- In0.875Al0.125As/In0.375Al0.625As on CdSe0.75Te0.25(110): ML-HSE06+SOC (remark: this method failed a lab check) hole barrier from the first layer into the second 0.07 eV
- triclinic HgScAgS3 (space group P1): ML-r2SCAN (remark: without LO-TO splitting) highest zone-center phonon frequency 341 cm⁻¹
- tetragonal ordered In0.5Al0.5P (space group P-4m2), Mg-on-Al substitution (MgAl): ML-r2SCAN with HSE06 band edges (remark: further charges may be stable) transition level above valence band (0/-1) 0.05 eV
- monoclinic In4Y6Te15 (space group C2/m): ML-r2SCAN+D4 shear modulus 13.4 GPa
- single-layer SnSe supported on 1T-TaSe2: ML-r2SCAN+rVV10 unrelaxed work of separation 0.39 J/m²
- tetragonal LiGa2AsS2 (space group I-4m2), neutral S vacancy (VS), sulfur-rich environment: ML-r2SCAN+rVV10 formation energy 3.70 eV
- TiSi gate electrode on amorphous SiO2: ML-r2SCAN (remark: a learned potential made the glass; this method failed a lab check) effective work function 3.99 eV
- SiGe(110)/Ti2Pd interface: ML-r2SCAN with HSE06 band edges (remark: this method failed a lab check) electron barrier 0.55 eV